Surrogate-model predictions

surrogate HSE06 gives Ag on Hf's site next to a vacancy of Hf in polar orthorhombic HfO2 (remark: shallow levels aren't counted) a E_C − ε(-3/-5) of 3.71 eV.